Surrogate-model predictions for possibly hypothetical materials (not first-principles results)

formula & space group & theory & m_e* [mₑ] \\
\hline
Ba₂Ge & Pnma, No. 62 & ML-r²SCAN & 0.31 \\